A fitted model's guesses for known or invented materials (not calculations):

[an ML model of a dielectric-dependent hybrid + SOC] junction between BaSnO3 and AgTaO3 on K0.5Ag0.5SbO3(001) (remark: this method failed a lab check): valence band offset E_v(BaSnO3) − E_v(AgTaO3) = -1.08 eV
[ML-r2SCAN+rVV10] BiAl2S4 (P4/nnc), (211) face: E_surf = 0.53 J m⁻²
[ML-r2SCAN with HSE06 band edges] Lu4Sn3O12 (P1), O-site vacancy, optimal growth conditions for forming the defect (remark: further charges may be stable): defect formation energy E^f for a mid-gap Fermi level = 0.19 eV
[ML-r²SCAN] Mg2Te3O8 (C2/c), (11-2) surface: E_vac − E_VBM = 6.50 eV